* a-SiLaOxNy (Si:La = 70:30, O:N = 95:5): ML-r2SCAN meta-GGA (remark: a learned potential made the glass) total dielectric constant (electronic + ionic) 9.7
* a-Si0.06As0.45Te0.17S0.32: an ML model of a learned potential density 3.80 g/cm³